Surrogate-model predictions

At the ML-predicted r²SCAN+rVV10 level, orthorhombic CaSnO3(001) on orthorhombic Na2PtO2(010) shows a work per unit area to separate the interface into two free surfaces of 1.07 J m-2.
At the ML-predicted r²SCAN+rVV10 level, hexagonal ScB2(11-20) on cubic RbI(100) (remark: this method failed a lab check: work of separation) shows a work per unit area to separate the interface into two free surfaces of 0.45 J m-2.
At the ML-predicted r²SCAN+rVV10 level, tetragonal SrNb4O6(001) on tetragonal Sr4P2O(001) (remark: this method failed a lab check: work of separation) shows a work per unit area to separate the interface into two free surfaces of 1.56 J m-2.
According to ML-predicted r²SCAN+rVV10, hexagonal LaSeF(10-10) on rhombohedral RbTbSe2(10-11) has a work per unit area to separate the interface into two free surfaces of 0.58 J m-2.
At the ML-predicted r²SCAN+rVV10 level, P21/m TaSe3(10-1) on R-3m RbLuS2(0001) (remark: this method failed a lab check: work of separation) shows a work per unit area to separate the interface into two free surfaces of 0.32 J m-2.
At the ML-predicted r²SCAN+rVV10 level, monoclinic BaBiO3(10-1) on cubic TiPtGe(110) shows a work per unit area to separate the interface into two free surfaces of 3.52 J m-2.
At the ML-predicted r²SCAN+rVV10 level, cubic LaZn(110) on tetragonal Ta2Se(001) shows a work per unit area to separate the interface into two free surfaces of 1.13 J m-2.
According to ML-predicted r²SCAN+rVV10, orthorhombic ScSi(010) on monoclinic Y2Si2O7(110) (remark: this method failed a lab check: work of separation) has a work per unit area to separate the interface into two free surfaces of 1.19 J m-2.
At the ML-predicted r²SCAN+rVV10 level, CuPd(110)/Al-terminated 211 MAX-type Ti2AlN(0001) (remark: this method has passed no lab check, and failed one on pairs that react) shows a reversible work per unit area to separate the interface into two free surfaces of 4.01 J m-2.
At the ML-predicted r²SCAN+rVV10 level, orthorhombic CuSe2(010) on rhombohedral InF3(10-14) (remark: this method failed a lab check: work of separation) shows a work per unit area to separate the interface into two free surfaces of 0.63 J m-2.
At the ML-predicted r²SCAN+rVV10 level, I4/mmm ZrH2(101) on I4/mcm AgAuF4(100) (remark: this method failed a lab check: work of separation) shows a work per unit area to separate the interface into two free surfaces of 4.31 J m-2.
At the ML-predicted r²SCAN+rVV10 level, I4/mcm Cr5B3(001) on I4/mmm MoSi2(110) shows a work per unit area to separate the interface into two free surfaces of 5.3 J m-2.
At the ML-predicted r²SCAN+rVV10 level, cubic Na(111) on 4H SiC(0001)B (remark: this method failed a lab check: work of separation) shows a work per unit area to separate the interface into two free surfaces of 2.26 J m-2.
At the ML-predicted r²SCAN+rVV10 level, cubic Ni(100) on hexagonal TaSi2(10-10) shows a work per unit area to separate the interface into two free surfaces of 4.44 J m-2.
At the ML-predicted r²SCAN+rVV10 level, tetragonal Pt3Ge(112) on orthorhombic Pd2B(101) shows a work per unit area to separate the interface into two free surfaces of 3.11 J m-2.
According to ML-predicted r²SCAN+rVV10, rhombohedral RbYS2(10-11) on cubic Li2Te(111) has a work per unit area to separate the interface into two free surfaces of 0.43 J m-2.
At the ML-predicted r²SCAN+rVV10 level, cubic NdS(100) on orthorhombic InS(010) (remark: this method failed a lab check: work of separation) shows a work per unit area to separate the interface into two free surfaces of 1.14 J m-2.
At the ML-predicted r²SCAN+rVV10 level, P213 ZrOS(110) on Pm-3m Ca3SnO(110) shows a work per unit area to separate the interface into two free surfaces of 1.17 J m-2.
At the ML-predicted r²SCAN+rVV10 level, tetragonal NbAs(001) on tetragonal KAlF4(001) (remark: this method failed a lab check: work of separation) shows a work per unit area to separate the interface into two free surfaces of 0.15 J m-2.
According to ML-predicted r²SCAN+rVV10, hexagonal MoS2(0001) on tetragonal AgTcO4(001) has a work per unit area to separate the interface into two free surfaces of 0.32 J m-2.
At the ML-predicted r²SCAN+rVV10 level, cubic Ta(100) on cubic Ti3AlC(110) shows a work per unit area to separate the interface into two free surfaces of 4.47 J m-2.
At the ML-predicted r²SCAN+rVV10 level, cubic LaTe(100) on cubic KZnF3(100) (remark: this method failed a lab check: work of separation) shows a work per unit area to separate the interface into two free surfaces of 0.79 J m-2.
At the ML-predicted r²SCAN+rVV10 level, hexagonal Sr(0001) on orthorhombic PtSi(101) shows a work per unit area to separate the interface into two free surfaces of 2.58 J m-2.
According to ML-predicted r²SCAN+rVV10, Co(0001)/TaN(001) (rock salt type) (remark: this method has passed no lab check, and failed one on pairs that react) has a reversible work per unit area to separate the interface into two free surfaces of 3.92 J m-2.